ML-r2SCAN with HSE06 band edges gives a Sc antisite on the Ge site (ScGe) in Sc4GeO8 (space group No. 12) (remark: further charges may be stable) a transition level above valence band (0/-1) of 0.93 eV.
ML-DFT-r2SCAN gives a-Zr38B33Ti29 (remark: a learned potential made the glass; the modulus is about 15% above a fully relaxed glass's) a Young's modulus of 132 GPa.